OAl4 (R-3m), (001) facet; an ML model of the study of adsorption in HSE06+D4 (starting from r2SCAN's structures); O adsorption energy (HSE06+D4) -0.93 eV
YTaB4 (Pbam), (211) facet; ML-r2SCAN; adsorption energy of NH3 calculated with the r²SCAN functional -1.58 eV
Ir2VO7 (C2/c), (11-2) facet; ML-RPBE; C adsorption energy (RPBE) 2.62 eV
CuHg2GaTe4 (Pm), (10-3) facet; ML-RPBE; *OH adsorption energy ΔE from RPBE 0.42 eV